Estimates for ideal, clean interfaces

According to ML-predicted r2SCAN+rVV10, tetragonal Ti2N (110)/hexagonal ZnO (11-20) (remark: this method failed a lab check: work of separation) has a work of separation W_sep of 3.5 J/m^2.

At the ML-predicted r2SCAN+rVV10 level, P6422 TaSi2(10-10) on I-42d AgInTe2(110) (remark: this method failed a lab check: work of separation) shows a work of separation W_sep of 1.66 J/m^2.

According to ML-predicted r2SCAN+rVV10, TaN (11-20) [P-6m2]/hexagonal perovskite Ba5Ta4O15 (0001) (remark: this method failed a lab check: work of separation) has a work of separation W_sep of 2.03 J/m^2.

According to ML-predicted r2SCAN+rVV10, cubic MgS (100)/orthorhombic SrHfO3 (101) has a work of separation W_sep of 0.9 J/m^2.

At the ML-predicted r2SCAN+rVV10 level, I4/mmm HfH2(101) on Im-3m K(100) shows a work of separation W_sep of 0.5 J/m^2.

At the ML-predicted r2SCAN+rVV10 level, tetragonal Nb3Si2 (100)/tetragonal RbAgO (110) (remark: this method failed a lab check: work of separation) shows a work of separation W_sep of 1.75 J/m^2.

At the ML-predicted r2SCAN+rVV10 level, body-centered cubic K (111)/AlB2-type ThNi2 (10-10) shows a work of separation W_sep of 1.27 J/m^2.

According to ML-predicted r2SCAN+rVV10, Fm-3m Pb(100) on Fm-3m KF(100) (remark: this method failed a lab check: work of separation) has a work of separation W_sep of 0.21 J/m^2.

According to ML-predicted r2SCAN+rVV10, orthorhombic Mo2C (101)/orthorhombic PtSi (100) has a work of separation W_sep of 3.81 J/m^2.

At the ML-predicted r2SCAN+rVV10 level, the TiC (001)–Co (0001) interface (remark: this method has passed no lab check, and failed one on pairs that react) shows a work of separation W_sep of 3.28 J/m^2.

According to ML-predicted r2SCAN+rVV10, rhombohedral RbSmS2 (0001)/rhombohedral RbLaO2 (0001) has a work of separation W_sep of 0.51 J/m^2.

According to ML-predicted r2SCAN+rVV10, body-centered cubic W (110)/orthorhombic Ca2Ge (001) (remark: this method failed a lab check: work of separation) has a work of separation W_sep of 2.18 J/m^2.

According to ML-predicted r2SCAN+rVV10, CuAu-type NbIr (100)/monoclinic Gd3BiO3 (100) (remark: this method failed a lab check: work of separation) has a work of separation W_sep of 2.88 J/m^2.

According to ML-predicted r2SCAN+rVV10, monoclinic ZrTe3 (001)/hexagonal Nd (0001) has a work of separation W_sep of 1.79 J/m^2.

At the ML-predicted r2SCAN+rVV10 level, cubic Laves phase MgCu2 (110)/orthorhombic Pb3O4 (100) (remark: this method failed a lab check: work of separation) shows a work of separation W_sep of 2.38 J/m^2.

According to ML-predicted r2SCAN+rVV10, rhombohedral Bi (01-12)/face-centered cubic Pt (111) has a work of separation W_sep of 2.61 J/m^2.

According to ML-predicted r2SCAN+rVV10, cubic SrHg (111)/layered LiNbO2 (0001) (remark: this method failed a lab check: work of separation) has a work of separation W_sep of 1.21 J/m^2.

At the ML-predicted r2SCAN+rVV10 level, R-3m CuInO2(11-20) on P42/n Ag4SiO4(110) shows a work of separation W_sep of 1.24 J/m^2.

At the ML-predicted r2SCAN+rVV10 level, cubic Cu3Au (110)/rhombohedral NdAlO3 (11-20) (remark: this method failed a lab check: work of separation) shows a work of separation W_sep of 1.33 J/m^2.

According to ML-predicted r2SCAN+rVV10, δ-TaNi3 (001)/orthorhombic LaAsTe (100) (remark: this method failed a lab check: work of separation) has a work of separation W_sep of 2.25 J/m^2.

At the ML-predicted r2SCAN+rVV10 level, P63/mmc Tc(10-11) on Fm-3m Rb2Se(111) (remark: this method failed a lab check: work of separation) shows a work of separation W_sep of 0.93 J/m^2.

At the ML-predicted r2SCAN+rVV10 level, P4/mcc NbTe4(110) on Cmcm Nb2B3(010) shows a work of separation W_sep of 2.44 J/m^2.

At the ML-predicted r2SCAN+rVV10 level, CsCl-type ErMg (110)/orthorhombic NiSi (001) shows a work of separation W_sep of 3.23 J/m^2.

At the ML-predicted r2SCAN+rVV10 level, cubic Ir (100)/orthorhombic Cu3Sn (100) shows a work of separation W_sep of 4.18 J/m^2.

According to ML-predicted r2SCAN+rVV10, CuAu-type NbIr (100)/tetragonal Bi2O2Se (103) (remark: this method failed a lab check: work of separation) has a work of separation W_sep of 2.7 J/m^2.

At the ML-predicted r2SCAN+rVV10 level, antifluorite Rh2P (111)/cubic GaSb (110) (remark: this method failed a lab check: work of separation) shows a work of separation W_sep of 1.57 J/m^2.

At the ML-predicted r2SCAN+rVV10 level, tetragonal Ta2Si (101)/hexagonal AlB2 (10-11) shows a work of separation W_sep of 3.6 J/m^2.

According to ML-predicted r2SCAN+rVV10, cubic Ge (100)/cubic KZnF3 (100) has a work of separation W_sep of 0.85 J/m^2.

According to ML-predicted r2SCAN+rVV10, P63/mmc Sr(0001) on Pm-3m CoGa(110) has a work of separation W_sep of 2.02 J/m^2.

At the ML-predicted r2SCAN+rVV10 level, full-Heusler Co2FeSi (110)/α-Ga (001) shows a work of separation W_sep of 2.78 J/m^2.

At the ML-predicted r2SCAN+rVV10 level, CaF2-type NiSi2 (111)/pyrochlore Bi2Ir2O7 (111) shows a work of separation W_sep of 3.48 J/m^2.

At the ML-predicted r2SCAN+rVV10 level, cubic FeSi (110)/chalcopyrite AgAlTe2 (110) shows a work of separation W_sep of 1.71 J/m^2.